Surrogate-model predictions

P4/mmm TiAl(001) on F-43m ScNiSb(110) was studied in ML-r2SCAN+rVV10 (remark: this method failed a lab check: work of separation), where its work of interfacial separation equals 3.2 J m-2.
CuAl(11-2) (C2/m) with a Mo3B2(201) (P4/mbm) overlayer was studied in ML-r2SCAN+rVV10, where its work of interfacial separation equals 4 J m-2.